Estimates for ideal, clean interfaces

## Im-3m Cs(100) on Pm-3m YPt3(100)
ML-estimated r²SCAN+rVV10 results
ideal work of separation (W_sep): 1.7 J/m²

## Cu2MgSiSe4(010) (Pmn21) deposited on YCuS2(001) (Pnma)
ML-estimated r²SCAN+rVV10 results
ideal work of separation (W_sep): 0.44 J/m²

## NbRu(111) (P4/mmm) deposited on RbDyS2(10-11) (R-3m)
ML-estimated r²SCAN+rVV10 results
remark: this method failed a lab check: work of separation
ideal work of separation (W_sep): 1.58 J/m²

## PrMg(100) (Pm-3m) deposited on IrP3(100) (Im-3)
ML-estimated r²SCAN+rVV10 results
remark: this method failed a lab check: work of separation
ideal work of separation (W_sep): 3.36 J/m²